Machine-learning estimates for real and hypothetical materials (not calculations)

## NaBi<sub>3</sub>O<sub>8</sub> (C2/m, #12)
ML-HSE06 hybrid DFT results
formation energy per atom: -0.81 eV atom⁻¹

## Bi<sub>2</sub>ZrIn (100) surface (Fm-3m, #225)
ML-r2SCAN meta-GGA results
workfunction: 4.16 eV

## Sc5S3 (I4/mcm), neutral S vacancy, S-rich
ML-r2SCAN meta-GGA results
formation enthalpy: 4.43 eV

## Pd<sub>5</sub>B<sub>2</sub> on diamond(111)
ML-r2SCAN with HSE06 band edges results
remark: this method failed a lab check
electron barrier height: 4.26 eV